Machine-learning estimates, not calculations

At the ML-estimated r²SCAN level, migration of the S_Si–V_Si pair in 4H-SiC (P63mc) (neutral) shows a migration barrier of 5.13 eV.
According to ML-r²SCAN, interstitial Fe (Fe_i) diffusion in ZnO (+1 charge state) has a migration barrier of 0.51 eV.
According to ML-HSE, interstitial Mn (Mn_i) diffusion in MgO (neutral) has a migration barrier of 0.24 eV.
According to surrogate r²SCAN, migration of the B_Nb–V_Nb pair in Nb has a migration barrier of 1.18 eV.
According to ML-estimated r²SCAN, F migration by the interstitial mechanism in Y2O3 (Ia-3) (bixbyite, charge +1) has a migration barrier of 2.17 eV.
According to ML-r²SCAN, interstitial Si (Si_i) diffusion in zinc-blende ZnS (F-43m) (neutral) has a migration barrier of 0.8 eV.
According to ML-HSE, interstitial Sr (Sr_i) diffusion in ordered zinc-blende In0.5Ga0.5As (P-4m2) (+2 charge state) has a migration barrier of 1.25 eV.
According to estimated r²SCAN, interstitial Ru (Ru_i) diffusion in Ge (neutral) has a migration barrier of 0.78 eV.
According to ML-predicted r²SCAN, S migration by the interstitial mechanism in AlAs (F-43m) (zinc-blende, charge +1) has a migration barrier of 1.32 eV.
At the surrogate r²SCAN level, interstitial Zr (Zr_i) diffusion in hexagonal La2O3 (P-3m1) (+4 charge state) shows a migration barrier of 1.74 eV.
At the surrogate r²SCAN level, W migration by the interstitial mechanism in Cu2O (Pn-3m) (cuprite, charge +4) shows a migration barrier of 1.17 eV.
At the ML-r²SCAN level, interstitial Fe (Fe_i) diffusion in corundum Al2O3 (R-3c) (+1 charge state) shows a migration barrier of 2.71 eV.
According to ML-HSE, interstitial Ni (Ni_i) diffusion in diamond-cubic C (Fd-3m) (+1 charge state) has a migration barrier of 0.46 eV.
According to ML-estimated HSE, Fe migration by the vacancy mechanism in In2O3 (Ia-3) (bixbyite, on In's site, paired with a vacancy of In, charge -2) has a migration barrier of 2.08 eV.
According to estimated HSE, interstitial Mo (Mo_i) diffusion in rutile SnO2 (P42/mnm) (+6 charge state) has a migration barrier of 1.33 eV.
According to estimated r²SCAN, migration of the Cu_Cd–V_Cd pair in CdTe (-3 charge state) has a migration barrier of 1.3 eV.
At the surrogate r²SCAN level, interstitial B (B_i) diffusion in ZnTe (neutral) shows a migration barrier of 0.69 eV.
At the ML-predicted r²SCAN level, Sn migration by the vacancy mechanism in TaN (P-6m2) (WC-type, on Ta's site, paired with a vacancy of Ta) shows a migration barrier of 3.61 eV.
According to estimated r²SCAN, interstitial Br (Br_i) diffusion in zinc-blende BAs (F-43m) (+1 charge state) has a migration barrier of 1.99 eV.
According to estimated r²SCAN, interstitial Cr (Cr_i) diffusion in hexagonal BN (P63/mmc) (+3 charge state) has a migration barrier of 0.96 eV.
According to ML-predicted r²SCAN, Mo migration by the vacancy mechanism in ZnSe (F-43m) (zinc-blende, on Zn's site, paired with a vacancy of Zn, charge +2) has a migration barrier of 1.88 eV.
According to ML-HSE, interstitial Pt (Pt_i) diffusion in rutile GeO2 (P42/mnm) (+1 charge state) has a migration barrier of 0.69 eV.
At the estimated HSE level, Ru migration by the interstitial mechanism in HfO2 (P21/c) (monoclinic, charge +2) shows a migration barrier of 3.68 eV.
At the ML-estimated r²SCAN level, interstitial Sc (Sc_i) diffusion in β-Ga2O3 (C2/m) (+1 charge state) shows a migration barrier of 0.85 eV.
According to surrogate HSE, migration of the Sn_Si–V_Si pair in Si (-2 charge state) has a migration barrier of 1.58 eV.
According to ML-estimated HSE, interstitial Co (Co_i) diffusion in bixbyite Sc2O3 (Ia-3) (+2 charge state) has a migration barrier of 1.57 eV.
At the ML-estimated r²SCAN level, Ag migration by the vacancy mechanism in NiSi (Pnma) (orthorhombic, on Si's site, paired with a vacancy of Si) shows a migration barrier of 1.88 eV.
At the ML-estimated r²SCAN level, Se migration by the interstitial mechanism in WS2 (P63/mmc) (bulk 2H, charge +2) shows a migration barrier of 1.21 eV.
According to estimated HSE, migration of the Br_N–V_N pair in AlN (+1 charge state) has a migration barrier of 5.06 eV.
According to estimated r²SCAN, interstitial Ge (Ge_i) diffusion in wurtzite BeO (P63mc) (+2 charge state) has a migration barrier of 1.38 eV.
At the ML-HSE level, interstitial O (O_i) diffusion in β-Si3N4 (P63/m) (+2 charge state) shows a migration barrier of 1.58 eV.
At the surrogate r²SCAN level, migration of the I_Si–V_Si pair in fluorite-type NiSi2 (Fm-3m) shows a migration barrier of 1.76 eV.